A fitted model's guesses for materials that may not exist (not simulated directly).

ML-DFT-r2SCAN run on tetragonal Cd4MgSe5 (No. 82) finished: shear modulus = 16 GPa
ML-RPBE run on (111)-oriented cubic Ni2TiMg3 surface (No. 227) finished: RPBE-calculated hydrogen adsorption energy ΔE_H* = -0.6 eV